# Approximate values from a learned model for real and hypothetical materials

With ML-r2SCAN meta-GGA, we obtain for the (110) surface of BiMnSiO5 (space group C2/c) a VBM depth below vacuum of 5.7 eV.
Calculations on the (110) face of ZnIn₂GeN₄ (space group Pmn2₁) with ML-r2SCAN meta-GGA yield a VBM depth below vacuum of 5.4 eV.